Machine-learning estimates, not calculations

Crystal & Method & Remark & Result \\
\hline
Pm-3m NbIr3(110) on Fm-3m K2PdCl6(110) & surrogate r2SCAN+rVV10 & this method failed a lab check: work of separation & work of interfacial separation 2.15 J m-2 \\
CuPd(110) on Ta-ended Ta2N(0001) (ε-Fe2N structure) & surrogate r2SCAN+rVV10 & this method has passed no lab check, and failed one on pairs that react & work of separation (WoS) 5.05 J m-2 \\
Ta2Ni(110)/Cd(0001) & surrogate r2SCAN+rVV10 & - & work of interfacial separation 2.79 J m-2 \\
AuSn(0001)/Li3P(0001) & surrogate r2SCAN+rVV10 & this method failed a lab check: work of separation & work of interfacial separation 1.97 J m-2 \\